| formula | symmetry | method | sum of infrared (IR) band intensities [km/mol] |
|---|---|---|---|
| orthorhombic Ba1 Cu1 Gd1 S2 Se1 | Cmcm | ML-r2SCAN+rVV10 and r2SCAN | 1759 |
| monoclinic Cl5 In2 Li1 | C2/c | ML-DFT (r2SCAN) | 1842 |